Estimates from a network trained on simulations for known or invented materials.

| Formula | Symmetry | Theory | Result |
|---|---|---|---|
| RaEr2ZnO5 | I4/mcm | ML-r2SCAN meta-GGA | single-crystal elastic constant C66 71 GPa |
| VRh3B3 | R-3 | ML-r2SCAN meta-GGA | CIE L* 79 |